ML estimates for real and hypothetical materials

Q: What does ML-DFT-r2SCAN give for ZnWSr in P$\bar{6}$m2, no. 187?
A: The estimated bandgap energy is 0.00 eV.

Q: What does ML-DFT-r2SCAN give for W$_{28}$Ti$_{21}$C$_{34}$ in R3, no. 146?
A: The estimated bandgap energy is 0.00 eV.

Task: estimate the ML-DFT-r2SCAN result for LaInIrO6 in P-31c.
Answer: estimated bandgap energy 0.71 eV

Q: What does ML-r2SCAN+rVV10 give for Sn$_{2}$Pd$_{2}$HfGa in R3m, no. 160?
A: The estimated bandgap energy is 0.00 eV.

Task: estimate the ML-DFT-r2SCAN result for SnTa$_{2}$C in Cmcm, no. 63.
Answer: estimated bandgap energy 0.00 eV

Q: What does ML-DFT-r2SCAN give for Zr2Ag3Pt in R-3m?
A: The estimated bandgap energy is 0.00 eV.

Task: estimate the ML-DFT-r2SCAN result for LiBiZnO$_{6}$S in Pnma, no. 62.
Answer: estimated bandgap energy 4.01 eV

Task: estimate the ML-r2SCAN+rVV10 result for PdSeS in C2/m, no. 12.
Answer: estimated bandgap energy 0.00 eV

Task: estimate the ML-vdW-DF-cx result for PaCuBaS$_{4}$ in P2$_{1}$/m, no. 11.
Answer: estimated bandgap energy 0.21 eV

Task: estimate the ML-DFT-r2SCAN result for Nb2CoPt5 in Amm2.
Answer: estimated bandgap energy 0.00 eV

Task: estimate the ML-DFT-r2SCAN result for beryllium fluoride in Ia$\bar{3}$d, no. 230.
Answer: estimated bandgap energy 7.71 eV

Task: estimate the ML-r2SCAN+rVV10 result for PbNaP in P6$_{3}$mc, no. 186.
Answer: estimated bandgap energy 0.58 eV